Estimated by a model fitted to DFT

compound; theory; work of separation [J/m²]
TiSe2 (0001) covered by V3Si (111); ML-predicted r2SCAN+rVV10; 2.11